Please note that all values here are machine-learned estimates of the indicated method's results, not actual calculations or measurements. Some random noise has been added.

The ML-estimated r2SCAN+rVV10 number for the film-substrate work of separation (including relaxation, with the impurity remaining on the surface where it is more stable) of Ir(001) bonded to β-gallia-type Ga2O3(100) with a sheet density of 4.3e14 Cl atoms per cm² in between (remark: this method failed a lab check: a work of adhesion's change between two substrates) is 0.4 J/m².
If ML-estimated r2SCAN is used for the Al(001)/rock salt-type MgO(001) boundary decorated with S at a dose of 1.4e15 cm^-2 (remark: not checked against measurements), the resulting work of separation is about 0.3 J/m2.
In the case of Cr(110) on NaF(001) (rock salt structure) with an amount of F equivalent to 1/2 ML trapped beneath the film (remark: this method failed a lab check: a work of adhesion's change between two substrates), the work of separation after relaxation from ML-estimated r2SCAN+rVV10 is 0.4 J/m².
System: the Pb(111)/B-ended VB2(0001) (aluminium diboride structure) interface with O at a coverage of 1.14 ML (remark: this method has passed no lab check, and failed one on pairs that react); functional: ML-estimated r2SCAN+rVV10; separation energy per unit area (after relaxation, impurity kept on the side that minimizes the energy): about 1.3 J/m².
Result for Zn(0001) on CrB-type TaB(111) with a sheet density of 2.5e14 S atoms per cm² where the two meet (remark: this method has passed no lab check, and failed one on pairs that react), ML-estimated r2SCAN+rVV10 level, work of separation after relaxation: about 1.8 J/m2.
In ML-estimated r2SCAN, the film-substrate work of separation (including relaxation, with the impurity remaining on the surface where it is more stable) associated with Sn(100)/BaO(001) (rock salt structure) with 1.1e15 Si atoms per square centimetre between film and substrate (remark: not checked against measurements) is 0.9 J/m2.
ML-estimated r2SCAN+rVV10 relaxed separation work (lower of the values for leaving the impurity on the film or on the substrate) for the interface between Pd(001) and rock salt-type NbN(001) containing 10.3 atoms/nm² of C (remark: this method has passed no lab check, and failed one on pairs that react): 1.6 J/m2.
ML-estimated r2SCAN film-substrate work of separation (including relaxation, with the impurity remaining on the surface where it is more stable) for an interface holding 7.5 Cl atoms per square nanometre between Rh(111) and LiGaO2(010) (β-NaFeO2 structure) (remark: not checked against measurements): 0.1 J/m2.
The entry for Li2SiO3(100) (lithium metasilicate structure) covered first with 3.0 atoms/nm² of B and then with Tl(0001) (remark: not checked against measurements) records the ML-estimated r2SCAN work of separation as about 0.4 J/m2.
The ML-estimated r2SCAN+rVV10 result for the relaxed interfacial work of separation of Pb(111) on rutile-type MgF2(110) with 3.8 atoms/nm² of Mn between them (remark: this method failed a lab check: a work of adhesion's change between two substrates) is 0.27 J/m².
Question: For Ta(110) deposited over O at 1/3 monolayer coverage on N-ended ε-Fe2N-type Ta2N(11-21) (remark: this method has passed no lab check, and failed one on pairs that react), what is the work of separation in ML-estimated r2SCAN+rVV10? Answer: 3.1 J/m².
